Machine-learning estimates, not calculations

We ran ML-predicted r2SCAN+rVV10 on the RuO2(100)/NiAl(110) interface (remark: this method has passed no lab check, and failed one on pairs that react) and found that its work of separation is 2.86 J/m^2.
We ran ML-predicted r2SCAN+rVV10 on I4/mmm Y2BiO2(103) on Cmcm BaCu4S3(011) (remark: this method failed a lab check: work of separation) and found that its work of separation is 1.28 J/m^2.
We ran ML-predicted r2SCAN+rVV10 on Fm-3m BaSe(100) on I41/amd CaCrO4(101) and found that its work of separation is 0.6 J/m^2.
When a CaCN2(01-12)/MgI2(0001) stack is calculated with ML-predicted r2SCAN+rVV10, the work of separation is 0.26 J/m^2.
We ran ML-predicted r2SCAN+rVV10 on a Rh2P(111)/Si(110) stack (remark: this method failed a lab check: work of separation) and found that its work of separation is 2.78 J/m^2.
When a Cr3C2(001)/CuS2(110) stack is calculated with ML-predicted r2SCAN+rVV10, the work of separation is 3.67 J/m^2.
We ran ML-predicted r2SCAN+rVV10 on Pnnm Ti2Se(010) on R-3 CrGeTe3(0001) (remark: this method failed a lab check: work of separation) and found that its work of separation is 1.36 J/m^2.
When P-6m2 MoP(10-11) on P6/mmm HfB2(11-20) is calculated with ML-predicted r2SCAN+rVV10, the work of separation is 3.66 J/m^2.